Surrogate-model predictions for possibly hypothetical materials (not calculations)

At the ML-r2SCAN+rVV10 shifted to the HSE06 gap level, RbInGeTe₄ in #82 shows a photon energy at which the direct absorption coefficient reaches 10 μm⁻¹ of 2.18 eV. At the ML-r²SCAN level, Sc₆MoPt in #200 shows a reflectance (λ = 633 nm) of 56.5 %.